CuHgFeS3 (space group C2); ML-r2SCAN; electronic permittivity 13
IrGeP (space group Pmn21); ML-HSE06; electronic permittivity 17